The (10-2) surface of HfGe11N16 in Pm was studied in ML-r²SCAN, where its surface formation energy equals 1.71 J/m². Within ML-r2SCAN+rVV10, amorphous Mg0.73Zr0.27O1.27 (remark: a learned potential made the glass) is found to have a formation energy per atom of -3.14 eV/atom. AgNiGaF6 in P-31c, trigonal was studied in ML-HSE, where its estimated VBM–CBM gap equals 4.25 eV. Within ML-r²SCAN, the (11-20) surface plane of TlIO3 (thallium(I) iodate) in R3m, rhombohedral (from the bulk band edges) is found to have a valence band maximum below the vacuum level of 6.20 eV.